Source of all values: a machine-learned model estimating the named method's output, not calculations or measurements. Some random noise has been added.

System: an Au–Cu defect pair (Au_Si–Cu_i) in silicon-I; functional: ML-estimated HSE; complex binding energy for neutral defects (> 0 is attractive): about 1.48 eV.
Based on ML-estimated HSE, the binding energy (positive if they attract) (between neutral defects) for an aluminum–oxygen defect pair (Al_{Ge}–O_{Ge}) in α-Ge is estimated at 1.6 eV.
In the case of a vacancy with one C and three Al on neighbouring lattice sites in Si, the total binding energy (energy released on assembling the neutral cluster from isolated neutral defects) from ML-estimated HSE is 3.7 eV.
For the Ta–Ru complex (Ta_i–Ru_i) in zinc-blende SiGe (ordered alloy structure), the binding energy (positive if they attract) (between neutral defects) expected from ML-estimated HSE is 1.0 eV.
ML-estimated HSE incremental interstitial binding energy for an extra cobalt atom between lattice sites held at a vacant site bordered by four Ga in substitutional positions in diamond-cubic Ge (Fd-3m) (remark: all defects neutral): about 2.6 eV.
Turning to the Br-O pair (Br_Si–O_Si) in Si-I, the ML-estimated HSE binding energy of the complex (positive = bound) for neutral pair from neutral constituents amounts to about 2.9 eV.
ML-estimated HSE puts the binding energy of the complex (positive = bound) for neutral pair from neutral constituents for Ni on Ge's site next to Re on Ge's site in diamond-cubic Ge (Fd-3m) at 0.9 eV.
Within ML-estimated HSE, the binding energy for neutral pair from neutral constituents (positive if bound) for a La–Li defect pair (La_Ge–Li_Ge) in zincblende Si0.5Ge0.5 (alloy with ordered site occupancy) comes to 2.43 eV.
ML-estimated HSE | the Mn_Ge-Li_Ge associate in diamond-cubic germanium (Fd-3m) | pair binding energy for neutral pair from neutral constituents (positive means attraction) | about 1.1 eV
Next is a complex of a Si vacancy defect and Ca on the Ge site (Vac(Si)–Ca(Ge)) in zinc-blende SiGe (compositionally ordered alloy), where ML-estimated HSE puts the binding energy (positive if they attract) (between neutral defects) at about 3.1 eV.
Evaluating the binding energy (positive if they attract) (between neutral defects) for the Br_Si–Sr_Ge pair in zinc blende GeSi (No. 216, ordered alloy structure) with ML-estimated HSE gives 2.92 eV.
The ML-estimated HSE prediction for the binding energy of the complex (isolated defects minus complex) for neutral pair from neutral constituents of a defect pair of substitutional Se and substitutional F in diamond-cubic germanium is about 2.4 eV.
In this work, the trap binding energy (last interstitial only, all species neutral, positive if trapped) for the defect in diamond cubic Si (Fd-3m) made by adding interstitial tantalum to a vacancy whose nearest neighbours include three In at the ML-estimated HSE level is 1.3 eV.
For the Nb-Te pair (Nb(Si)–Te(Si)) in diamond cubic Si, ML-estimated HSE gives the complex binding energy (neutral defects, energy released on pairing) as about 1.7 eV.
The ML-estimated HSE prediction for the Eb for neutral defects (energy cost of separating the pair) of a complex of a substitutional bromine impurity at the germanium site and a substitutional antimony impurity at the silicon site (Br_{Ge}–Sb_{Si}) in zinc-blende SiGe (ordered alloy phase) is 1.23 eV.
The ML-estimated HSE prediction for the binding energy (positive if they attract) (between neutral defects) of a nickel–zinc defect pair (Niᵢ–Zn_Ge) in zinc-blende SiGe (ordered mixed crystal) is 1.8 eV.
Modelling the defect in α-germanium made by adding an interstitial sulfur atom to a vacancy with three B on neighbouring lattice sites with ML-estimated HSE, one finds that the interstitial trapping energy (energy before capture minus energy after, neutral charge states throughout) is 4.27 eV.
